# Neural-network predictions for materials that may not exist (not simulated directly)

We ran ML-r2SCAN+rVV10 on orthorhombic AlGaN$_{2}$(110) [wurtzite (10-10)] on orthorhombic PtGe$_{2}$(010) (remark: this method failed a lab check) and found that its W$_{sep}$ is 1.89 J m-2. When hexagonal NbSe$_{2}$(0001) on cubic SrTiO$_{3}$(100) is calculated with ML-r2SCAN+rVV10 (remark: this method failed a lab check), the W$_{sep}$ is 0.51 J m-2.